Properties predicted by machine learning for materials that may not exist (not first-principles results):

## AgNiPO4 in Pnma
ML-r2SCAN+U results
m_e*: 0.55 m₀

## VTc4As3 (vanadium technetium arsenide) in #140
ML-r²SCAN results
B_0: 205 GPa